Rough figures, taken from calculations and perturbed at random.

Entry for In0.5625Al0.1875Ga0.25As0.8125P0.1875/InP on InP(110): approximate HSE06 + spin-orbit coupling barrier height for electrons going from In$_{0.5625}$Al$_{0.1875}$Ga$_{0.25}$As$_{0.8125}$P$_{0.1875}$ to InP = about -0.02 eV.
The entry for Ta in Cu at 500 K records the approximate DFT (r2SCAN) Gibbs free energy of grain boundary segregation as -0.5 eV.
The approximate hybrid DFT (HSE06) result for the metastable E(+3/+2) - E$_{VBM}$ of an As vacancy in GaAs (gallium monoarsenide) (remark: v_As can rearrange into a lower defect) is 0.27 eV.
According to approximate r2SCAN+rVV10 with HSE06 band edges, the Φ$_{Bn}$ for Fd-3m Ti2C(110) on P21/m TiS3(001) (remark: this method failed a lab check: a barrier's change between two metals on one substrate) equals about -0.09 eV.
Within the approximate hybrid DFT (HSE06) approximation, the pair binding energy for neutral defects (positive = bound) for the N-Sn pair (N$_{\mathrm{O}}$–Sn$_{\mathrm{Zn}}$) in ZnO (zinc monoxide) takes the value about 2.9 eV.
Entry for the Al-O pair (Al$_{\mathrm{Zn}}$–O$_{\mathrm{i}}$) in InGaZnO$_{4}$ (indium gallium zinc oxide) (P2/m, an ordered alloy): approximate hybrid DFT (HSE06) metastable E$_{CBM}$ - E(+1/0) = 0.97 eV.
The approximate dielectric-dependent hybrid + spin-orbit coupling functional places the barrier height for electrons going from β-AlGaO$_{3}$ to β-Al$_{0.25}$Ga$_{1.75}$O$_{3}$ for the junction between β-AlGaO$_{3}$ and β-Ga$_{1.75}$Al$_{0.25}$O$_{3}$, ($\bar{2}$01) orientation, at the in-plane lattice constant of β-AlGaO$_{3}$ at about -0.54 eV.
Within approximate HSE06 + spin-orbit coupling, the barrier height for holes going from InAs to GaSb for the junction between InAs and GaSb, (001) orientation, at the in-plane lattice constant of InP$_{0.6875}$Sb$_{0.3125}$ comes to about -0.69 eV.
Property: pair binding energy for neutral defects (positive = bound); system: the Ca-vacancy pair (Ca$_{\mathrm{Al}}$–V$_{\mathrm{O}}$) in alpha-aluminium oxide; approximate hybrid DFT (HSE06) value: about 5.22 eV.
